We used a machine-learned model to estimate what the named method would give for every value below; these are not calculations or measurements. Some random noise has been added.

With ML-predicted r²SCAN+rVV10, the relaxed work of separation for the CuAu(101)/ZrO2(001) (tetragonal zirconia structure) interface with 10.1 fluorine atoms per square nanometre (remark: this method failed a lab check: a work of adhesion's change between two substrates) is 1.67 J/m².
The ML-predicted DFT (r2SCAN) functional places the relaxed work of separation (cost per unit area of detaching the film, with the impurity on the more favourable face) for the Ag(111)/Ti-terminated Ti5Si3(10-11) (Mn5Si3 structure) interface with chlorine at an areal density of 11.5 nm^-2 (remark: not checked against measurements) at 0.3 J/m².
For the N-Sn pair (N_i–Sn_La) in rhombohedral AlLaO3 (R-3c, #167), we find the ML-predicted hybrid DFT (HSE06) binding energy (positive if they attract) (between neutral defects) to be 3.78 eV.
Method: ML-predicted r²SCAN+rVV10; property: work of separation (relaxed separated slabs minus the joined interface, per unit area, with the impurity on its preferred side); structure: a layer of Sn(100) on a substrate of Li3PO4(110) (lithiophosphate structure) with 1.4e15 silicon atoms per square centimetre sandwiched between them (remark: this method failed a lab check: a work of adhesion's change between two substrates); value: about 0.4 J/m².
